Estimated by a model fitted to DFT

Compound; Functional; Remark; Work of separation (WoS) [J m⁻²]
C2/m Ca3V2O8(11-2) on I-42d CuGaSe2(103); ML-estimated r2SCAN+rVV10; -; 0.85
InSe (0001) (R3m) covered by Pb (110) (Fm-3m); ML-estimated r2SCAN+rVV10; this method failed a lab check: work of separation; 0.35
Mn2Au (001) (I4/mmm) covered by Nb3Al2C (100) (P4132); ML-estimated r2SCAN+rVV10; -; 3.7
Mg3Sb2 (0001) (P-3m1) covered by Na2O (110) (Fm-3m); ML-estimated r2SCAN+rVV10; -; 1.58
CuAlSe2 (110) (I-42d) covered by Ni3B (010) (Pnma); ML-estimated r2SCAN+rVV10; this method failed a lab check: work of separation; 2.38
Ni (100) (Fm-3m) covered by CoSn (20-21) (P6/mmm); ML-estimated r2SCAN+rVV10; -; 3.53
InPS4 (100) (I-4) covered by SrAl4O7 (100) (C2/c); ML-estimated r2SCAN+rVV10; -; 0.71
AuSn (10-10) (P63/mmc) covered by HfSiS (001) (P4/nmm); ML-estimated r2SCAN+rVV10; -; 0.5
AlInAs2 (001) (P-4m2) [zincblende (100)] covered by YCu5 (0001) (P6/mmm); ML-estimated r2SCAN+rVV10; this method failed a lab check: work of separation; 1.8
HfO2 (110) (Fm-3m) covered by Ta3Al2C (110) (P4132); ML-estimated r2SCAN+rVV10; this method failed a lab check: work of separation; 2.42
Mo2B (101) (I4/mcm) covered by MoGe2 (100) (Pnma); ML-estimated r2SCAN+rVV10; -; 3.93
AlAs (100) (F-43m) covered by BaNbO3 (100) (Pm-3m); ML-estimated r2SCAN+rVV10; this method failed a lab check: work of separation; 1.9